Estimated by a model fitted to DFT

Calculations on LiTa3O8(110) on ScAlO3(100) with ML-estimated r2SCAN+rVV10 yield an ideal work of separation (W_sep) of 1.74 J/m^2. With ML-estimated r2SCAN+rVV10, we obtain for R3m MoS2(0001) on R-3m SrCN2(11-20) an ideal work of separation (W_sep) of 0.38 J/m^2. Calculations on Ba(110) on Ga2O3(11−20) (corundum structure) with ML-estimated r2SCAN+rVV10 (remark: this method failed a lab check: a work of adhesion's change between two substrates) yield a separation work of 2.05 J/m^2. With ML-estimated r2SCAN+rVV10, we obtain for As2Se3(010) on PbSe(110) an ideal work of separation (W_sep) of 0.39 J/m^2. Calculations on P63/mmc Ti3Al(0001) on R-3m Bi2Te2Se(0001) with ML-estimated r2SCAN+rVV10 (remark: this method failed a lab check: work of separation) yield an ideal work of separation (W_sep) of 1.43 J/m^2. With ML-estimated r2SCAN+rVV10, we obtain for P21/m ZrTe3(001) on Cmc21 BaZnF4(010) (remark: this method failed a lab check: work of separation) an ideal work of separation (W_sep) of 0.23 J/m^2. With ML-estimated r2SCAN+rVV10, we obtain for YPd3(110) on MgRh2O4(110) (remark: this method failed a lab check: work of separation) an ideal work of separation (W_sep) of 3.84 J/m^2. With ML-estimated r2SCAN+rVV10, we obtain for Pb(111) on CsBr(110) (remark: this method failed a lab check: work of separation) an ideal work of separation (W_sep) of 0.28 J/m^2. Calculations on hexagonal La(0001) on trigonal GeO2(10-10) with ML-estimated r2SCAN+rVV10 (remark: this method failed a lab check: work of separation) yield an ideal work of separation (W_sep) of 3.61 J/m^2. Calculations on Fm-3m Pt(100) on P63/mcm Zr5Ge3(10-10) with ML-estimated r2SCAN+rVV10 yield an ideal work of separation (W_sep) of 5.7 J/m^2. Calculations on K(110) on Sr-ended SrHfO3(101) (orthorhombic perovskite structure) with ML-estimated r2SCAN+rVV10 (remark: this method failed a lab check: a work of adhesion's change between two substrates) yield a separation work of 0.33 J/m^2. Calculations on Ta2O5(110) (B-type pentoxide type) covered by Co(0001) with ML-estimated r2SCAN+rVV10 (remark: this method failed a lab check: a work of adhesion's change between two substrates) yield a separation work of 1.24 J/m^2. With ML-estimated r2SCAN+rVV10, we obtain for TaB(010) on Na2S(110) (remark: this method failed a lab check: work of separation) an ideal work of separation (W_sep) of 1.32 J/m^2. With ML-estimated r2SCAN+rVV10, we obtain for BaPd(010) on IrGe4(10-11) an ideal work of separation (W_sep) of 1.73 J/m^2. Calculations on P-3m1 PdTe2(0001) on C2/m Nb2Se(001) with ML-estimated r2SCAN+rVV10 yield an ideal work of separation (W_sep) of 0.79 J/m^2. Calculations on SrGa4(101) on PtSn2(111) with ML-estimated r2SCAN+rVV10 yield an ideal work of separation (W_sep) of 1.29 J/m^2.